Estimates, from a fitted model

# ML-estimated static relative permittivity; ML-estimated formation enthalpy [eV/at.]; ML-estimated thermal conductivity [W m⁻¹ K⁻¹]; ML-estimated band gap [eV]
Ca3Ce6S9N4, 19 -2.13 3.3 1.90
RbCl0.3Br0.7, 4.8 -2.09 2.0 7.19
AsO2I, 7.3 -0.93 3.2 2.59
Co2Mn3S8, 14 -0.71 2.7 0.87
Sr3LaSb3O12, 15 -2.61 1.8 4.26
CaSn(PO4)2, 8 -2.65 3.7 5.11
CuGa0.77Rh0.23O2, 10 -1.42 4.6 2.33
BaCu3Ti4O12, 120 -2.61 2.9 1.77